Machine-learning estimates, not calculations

Sr2NBr (0001) [R-3m]/ZnSe (110) [F-43m] interface by estimated r2SCAN+rVV10 → work of separation 0.38 J/m^2
Cu3Au (111) on N-terminated ε-Fe2N-structured Ta2N (−12−11) by estimated r2SCAN+rVV10 (remark: this method has passed no lab check, and failed one on pairs that react) → work of separation 2.72 J/m^2
La (001) on orthorhombic perovskite-structured NaTaO3 (120) by estimated r2SCAN+rVV10 (remark: this method failed a lab check: a work of adhesion's change between two substrates) → work of separation 1.47 J/m^2
R-3m Sb(0001) on P63/mmc Ru(10-10) by estimated r2SCAN+rVV10 → work of separation 2.39 J/m^2
P-6m2 WC(10-11) on Pm-3m YPt3(111) by estimated r2SCAN+rVV10 → work of separation 3.79 J/m^2
Ca (111) on B-type pentoxide-structured Ta2O5 (100) by estimated r2SCAN+rVV10 (remark: this method failed a lab check: a work of adhesion's change between two substrates) → work of separation 1.82 J/m^2
Fm-3m Al(100) on Cmce CoGe2(111) by estimated r2SCAN+rVV10 → work of separation 2.13 J/m^2
MgPdF6 (01-12) [R-3]/Zn2PN3 (100) [Cmc2_1] interface by estimated r2SCAN+rVV10 → work of separation 1 J/m^2
Nb (110) [Im-3m]/PtIn2 (110) [Fm-3m] interface by estimated r2SCAN+rVV10 → work of separation 3.4 J/m^2
TaAs (101) [I4_1md]/SrAs (10-10) [P-62m] interface by estimated r2SCAN+rVV10 (remark: this method failed a lab check: work of separation) → work of separation 1.7 J/m^2
Im-3m V(110) on Pm-3n Mo3Ge(100) by estimated r2SCAN+rVV10 → work of separation 4.98 J/m^2
Sr (111) on wurtzite-structured ZnO (10−10) by estimated r2SCAN+rVV10 (remark: this method failed a lab check: a work of adhesion's change between two substrates) → work of separation 1.54 J/m^2
CoF2 (100) [P4_2/mnm]/LuVO4 (110) [I4_1/amd] interface by estimated r2SCAN+rVV10 → work of separation 1.17 J/m^2
Ti (10-10) [P6_3/mmc]/SrSe (100) [Fm-3m] interface by estimated r2SCAN+rVV10 (remark: this method failed a lab check: work of separation) → work of separation 1.58 J/m^2
Pa (101) [I4/mmm]/AlInP2 (100) [P-4m2] [zincblende (110)] interface by estimated r2SCAN+rVV10 (remark: this method failed a lab check: work of separation) → work of separation 2.39 J/m^2
BeF2 (01-11) [P3_121]/GaAs (110) [F-43m] interface by estimated r2SCAN+rVV10 → work of separation 0.44 J/m^2
TlF (100) [Pbcm]/MnTiO3 (01-12) [R-3] interface by estimated r2SCAN+rVV10 → work of separation 0.51 J/m^2
Al (001) on Ti-terminated 211 MAX-structured Ti2GaC (0001) by estimated r2SCAN+rVV10 (remark: this method has passed no lab check, and failed one on pairs that react) → work of separation 4.07 J/m^2
P6/mmm FeSn(0001) on P42/mnm MgF2(100) by estimated r2SCAN+rVV10 (remark: this method failed a lab check: work of separation) → work of separation 0.36 J/m^2
CuAu3 (110) [Pm-3m]/Zr5Al3C (10-10) [P6_3/mcm] interface by estimated r2SCAN+rVV10 → work of separation 3.57 J/m^2
Tm (10-10) [P6_3/mmc]/LaSF (001) [P4/nmm] interface by estimated r2SCAN+rVV10 (remark: this method failed a lab check: work of separation) → work of separation 1.77 J/m^2
R-3m NaHoS2(0001) on F-43m BAs(111)B by estimated r2SCAN+rVV10 → work of separation 0.7 J/m^2
MgH2 (110) [P4_2/mnm]/GaSb (110) [F-43m] interface by estimated r2SCAN+rVV10 → work of separation 0.75 J/m^2
W (110) [Im-3m]/NbAu2 (11-20) [P6/mmm] interface by estimated r2SCAN+rVV10 → work of separation 5.32 J/m^2